Calculated results with some random noise added

Ga substituting for As next to a Si atom occupying an As site in zinc-blende GaAs was studied in approximate HSE06, where its stabilization energy of the pair in Ga_As(0) + Si_As(-1) → Ga_As–Si_As(-1) equals 0.24 eV.
Al on Ge's site next to Al on Ge's site in alpha-quartz GeO2 was studied in approximate HSE06, where its -1/-2 ionization level above the VBM equals 3.29 eV.
Within approximate HSE06, migration of interstitial helium in CdTe (F-43m) (zinc-blende, charge 0) is found to have a hopping barrier for long-range diffusion (in all three dimensions) of 0.29 eV.
Within approximate HSE06, S on O's site next to S on O's site in wurtzite ZnO (P63mc) is found to have a neutral-state association energy of -0.13 eV.
Within approximate HSE06, an interstitial H atom with a single As atom replacing Ge as its nearest neighbour in germanium is found to have a E_B (neutral) of 1.09 eV.
Substitutional Si on the Ga site with substitutional N on the P site as its nearest neighbour in zinc-blende GaP was studied in approximate HSE06, where its binding energy of the neutral pair equals 0.15 eV.
A Cr interstitial beside a Sn_Si substitution in diamond cubic Si (Fd-3m) was studied in approximate HSE06, where its binding energy (positive if they attract) (between neutral defects) equals 0.26 eV.
Substitutional N on the O sublattice next to a vacancy on the O site in cubic Y2O3 (Ia-3) was studied in approximate HSE06, where its binding energy (positive if they attract) (N_O(-1) + v_O(+1) → N_O–v_O(0)) equals 0.48 eV.
A nearest-neighbor pair of a H_i interstitial and silicon on the hafnium site in monoclinic HfO2 was studied in approximate HSE06, where its energy lowering upon pairing, Si_Hf(0) + H_i(+1) → Si_Hf–H_i(+1) equals 0.25 eV.
C on B's site next to a vacancy of B in BN (F-43m) was studied in approximate HSE06, where its -1/-2 level relative to the VBM equals 3.04 eV.
Aluminum substituting for zinc paired with an In_Zn substitution in zinc-blende ZnSe was studied in approximate HSE06, where its binding energy in the neutral charge state equals 0.02 eV.
Mobile interstitial Ni in charge state 0 in monoclinic ZrO2 was studied in approximate r2SCAN, where its energy barrier for diffusion (excluding formation) (within the (1 0 0) plane) equals 1.97 eV.